Learned estimates of DFT results for materials that may not exist (not first-principles results)

Task: estimate the ML-r2SCAN+rVV10 result for Ba3 Br4 F4 Pb1 [P4mm].
Answer: electron density of states mass 0.97 m_e

Task: estimate the ML-DFT-r2SCAN result for Ca2 Ga1 S5 Y1 [Cmc2_1].
Answer: electron density of states mass 0.51 m_e

Q: What does ML-DFT-r2SCAN give for Ag1 Cd2 Cs3 Sn2 [Pm]?
A: The electron density of states mass is 0.89 m_e.

Q: What does ML-r2SCAN+U give for Cl1 Cu1 O2 Pb1 [Cmcm]?
A: The electron density of states mass is 4.9 m_e.

Q: What does ML-r2SCAN+rVV10 give for Cl1 Cu1 S2 Tl1 [P-1]?
A: The electron density of states mass is 2.7 m_e.

Q: What does ML-r2SCAN+U give for Al12 O25 Sr2 V1 Zn1 [R3m]?
A: The electron density of states mass is 8.7 m_e.

Task: estimate the ML-r2SCAN+rVV10 result for K1 P1 S2 Se1 [Immm].
Answer: electron density of states mass 1.35 m_e

Task: estimate the ML-r2SCAN+rVV10 result for SnCl2·2H2O [P21/c].
Answer: electron density of states mass 1.61 m_e

Q: What does ML-r2SCAN+rVV10 give for C12H12O3SeW [I-4]?
A: The electron density of states mass is 7.5 m_e.

Task: estimate the ML-DFT-r2SCAN result for Ag3 Cl2 F1 [Cmc2_1].
Answer: electron density of states mass 0.33 m_e

Task: estimate the ML-r2SCAN+U+rVV10 result for Ag1 Cl6 Tl2 V1 [C2/m].
Answer: electron density of states mass 7.2 m_e

Task: estimate the ML-r2SCAN+U result for Cr4 O9 V2 [P-3c1].
Answer: electron density of states mass 12.4 m_e

Q: What does ML-DFT-r2SCAN give for F8 K1 Np1 Tl2 [I-4m2]?
A: The electron density of states mass is 18.6 m_e.

Q: What does ML-r2SCAN+rVV10 give for Cs3K3Ba4Ta2O12 [C2/m]?
A: The electron density of states mass is 0.72 m_e.

Q: What does ML-DFT-r2SCAN give for LiBi(CO3)2 [C2/c]?
A: The electron density of states mass is 3.6 m_e.

Q: What does ML-r2SCAN+rVV10 give for Ca5TeSe4 [I4/m]?
A: The electron density of states mass is 0.92 m_e.

Q: What does ML-r2SCAN+U+rVV10 give for KSnVCl6 [P312]?
A: The electron density of states mass is 4.7 m_e.

Task: estimate the ML-r2SCAN+U result for NaMnPO4 (sodium manganese(II) phosphate) [Pnma].
Answer: electron density of states mass 0.49 m_e

Q: What does ML-DFT-r2SCAN give for La1 Li1 O6 Ta1 Y1 [Pc]?
A: The electron density of states mass is 4.7 m_e.

Q: What does ML-r2SCAN+rVV10 give for Rb1 S12 Sb6 Te1 [P2_1/c]?
A: The electron density of states mass is 2.05 m_e.

Q: What does ML-DFT-r2SCAN give for Ba2 O4 W1 [Pbca]?
A: The electron density of states mass is 2.37 m_e.

Task: estimate the ML-DFT-r2SCAN result for Cs1 H8 N4 Y1 [C2/c].
Answer: electron density of states mass 0.44 m_e

Task: estimate the ML-r2SCAN+U result for Ca1 Co1 F4 [I4/mcm].
Answer: electron density of states mass 5.0 m_e

Task: estimate the ML-r2SCAN+rVV10 result for Br2 I2 Mg1 Na2 [Cmmm].
Answer: electron density of states mass 0.33 m_e